These calculated values have been blurred a little, so none is exact.

Modelling Fm-3m Rh2P(111) on I4/mmm Bi2O2Se(101) (remark: this method failed a lab check: a barrier's change between two metals on one substrate) with approximate r²SCAN+rVV10 with HSE06 band edges, one finds that the Schottky barrier to the valence band is 1.49 eV.
If approximate r²SCAN with HSE06 band edges is used for the RuO$_{2}$/c-BN(001) metal-semiconductor junction (remark: this method failed its lab check), the resulting Schottky barrier to the conduction band is about 3.9 eV.
The approximate r²SCAN data give the impurity-vacancy binding energy (positive for attraction) for diffusion of Au-site Al via Au vacancies in Au as about 0.10 eV.
For the E$_{c}$(second layer) - E$_{c}$(first layer) of the Hg$_{0.3125}$Mg$_{0.6875}$Se$_{0.6875}$Te$_{0.3125}$–In$_{0.3125}$Al$_{0.6875}$As$_{0.3125}$Sb$_{0.6875}$ heterointerface grown on GaSb(110) (remark: this method failed a lab check: barrier for electrons), approximate HSE06+SOC yields about 0.78 eV.
Modelling substitutional Bi on the As or P site at the In$_{0.5}$Ga$_{0.5}$P/GaAs(001) heterointerface (0.78×10¹⁴ cm⁻²) with approximate r²SCAN, one finds that the impurity segregation energy (interface minus bulk GaAs) is 0.0 eV.
[approximate HSE] The E$_{m}$ along [0 0 1] for interstitial B (B$_{i}$) diffusion in GeO$_{2}$ (P3$_{1}$21, α-quartz, q = +3) (remark: r2SCAN's barrier changed by +0.32 eV from the smaller supercell to the larger, so it may not be converged in the cell's size) is about 0.63 eV.
Entry for the TiSi/Si(110) metal-semiconductor junction, with segregated Te (remark: this method failed its lab check): approximate r²SCAN with HSE06 band edges Schottky barrier to the conduction band = 0.10 eV.
Property: E(impurity at interface) − E(impurity in bulk Si); system: nitrogen substituted for germanium or silicon at the interface of Ge grown on Si(110) (1.59×10¹⁴ cm⁻²) (remark: another sort of site lies lower); approximate HSE value: about -0.2 eV.
Evaluating the metastable (1-/2-) double acceptor level below the conduction band for a Ga–K defect pair (GaSn–KSn) in romarchite (SnO) with approximate HSE gives about -0.15 eV.
For the upper-bound estimate of the three-dimensional migration energy barrier for interstitial C (C$_{i}$) diffusion in hafnium oxide HfO$_{2}$ (P2$_{1}$/c, monoclinic, q = -2), the approximate r²SCAN value is about 2.5 eV.
Approximate r²SCAN E(impurity at interface) − E(impurity in bulk Ge) for O in an interfacial interstitial site of the Ge-on-Si(001) heterostructure (1.69×10¹⁴ cm⁻²) (remark: a nearly equal site gives another shift): about -1.64 eV.
The approximate HSE prediction for the E$_{m}$ along [0 1 0] of Sn migration by the interstitial mechanism in InGaZnO4 (P2/m, ordered crystalline, charge +4) (remark: In r2SCAN a form with the displaced host atom further from the guest, or the host further rearranged, lies up to 0.9 eV below the lowest compact form) is 2.0 eV.
The short answer is that the approximate r²SCAN (VASP, relaxed) energy change on segregation from the bulk for As for Si in plane 1 (site 3, with 4 Ti and 2 Si as neighbours) at a contact of amorphous Ti0.50Si0.50 on Si, sample 14 is about -0.8 eV.
In the approximate r²SCAN (VASP, relaxed) description of P in a void on the film side of the a-Ni$_{0.50}$Si$_{0.50}$/Si interface (sample 3, site 2, coordinated by 1 Ni and 6 Si), the change in electron Schottky barrier height is -0.25 eV.
The E$_{c}$(second layer) - E$_{c}$(first layer) obtained with approximate HSE06+SOC for the GaAs–Al$_{0.9375}$Ga$_{0.0625}$As$_{0.8125}$P$_{0.1875}$ heterointerface grown on GaAs(001) is 0.1 eV.
In approximate HSE, the (3+/1+) transition level below the conduction band associated with a C–H defect pair (C$_{O}$–H$_{i}$) in c-In$_{2}$O$_{3}$ (remark: the host may rearrange around C_O–H_i(+3)) is about 0.36 eV.
Our approximate r²SCAN (Ansatz, on VASP's structure) estimate of the energy change on segregation from the bulk for the sulfur impurity in an open-volume site of an amorphous Ti$_{0.50}$(Si,Ge)0.50 contact film on Si$_{0.5}$Ge$_{0.5}$ (site 1, coordination shell 1 Ti + 3 Ge + 3 Si, wide-cell sample 3) is about -1.96 eV.
If you need the metastable (2-/3-) triple acceptor level below the conduction band for a C–Cu defect pair (C$_{O}$–Cu$_{i}$) in quartz (SiO$_{2}$) (P3$_{2}$21) (remark: the host may rearrange around C_O–Cu_i(-3); C_O–Cu_i(-3) may not be converged), approximate HSE gives 1.28 eV.
